Estimates from a network trained on simulations (not calculations).

- Tm3Y5O12 (space group Pmna), interstitial Tm: ML-r2SCAN with HSE06 band edges (remark: further charges may be stable; 4f levels left out) charge-state transition level (0/-) referenced to the VBM 5.39 eV
- CuBaSeF (space group P4/nmm), Pm replacing Cu: ML-r2SCAN with HSE06 band edges (remark: further charges may be stable; 4f levels left out) charge-state transition level (0/-) referenced to the VBM 2.15 eV
- ZnBeSi2P4 (space group I-4), C replacing P: ML-r2SCAN with HSE06 band edges (remark: further charges may be stable) charge-state transition level (0/-) referenced to the VBM 0.06 eV
- AlGa7Sb8 (space group F-43m), Ni replacing Ga: ML-r2SCAN+rVV10 with HSE06 band edges (remark: further charges may be stable) charge-state transition level (0/-) referenced to the VBM 0.13 eV
- Pd2Sr5O9 (space group Pm), O self-interstitial: ML-DD-RSH-CAM (remark: further charges may be stable) charge-state transition level (0/-) referenced to the VBM 2.26 eV
- ZnY2S4 (space group Pnma), Si replacing S: ML-r2SCAN with HSE06 band edges (remark: further charges may be stable) charge-state transition level (0/-) referenced to the VBM 2.19 eV
- antifluorite magnesium methanide, Al replacing C: ML-HSE06 (remark: further charges may be stable) charge-state transition level (0/-) referenced to the VBM 1.10 eV
- VSi31O64 (space group C2), vacancy on the O sublattice: ML-HSE06 (remark: further charges may be stable) charge-state transition level (0/-) referenced to the VBM 3.79 eV
- zinc diphosphide (space group P43212), In replacing P: ML-HSE06 (remark: further charges may be stable) charge-state transition level (0/-) referenced to the VBM 1.24 eV
- SnY2BaSe6 (space group Pmn21), vacancy on the Se sublattice: ML-HSE06 (remark: further charges may be stable) charge-state transition level (0/-) referenced to the VBM 1.27 eV
- lithium gallium sulfide (space group I-42d), Zn replacing Ga: ML-HSE06 (remark: further charges may be stable) charge-state transition level (0/-) referenced to the VBM 0.66 eV
- Mg2ZnSe2S (space group Cmc21), N on Se's site: ML-DD-RSH-CAM (remark: further charges may be stable) charge-state transition level (0/-) referenced to the VBM 1.25 eV